Surrogate-model predictions

Formula & Method & Separation work [J m⁻²] \\
\hline
P-3m1 Ti2O(0001) on P63mc MoN(11-20) & surrogate r2SCAN+rVV10 & 5.9 \\